Surrogate-model predictions

Cd<sub>Si</sub>-Li<sub>i</sub> in alpha-quartz silicon dioxide (P3<sub>2</sub>21) was studied in ML-estimated HSE06 (remark: shallow levels aren't counted), where its (-/0) level's depth below the conduction band minimum equals 5.98 eV.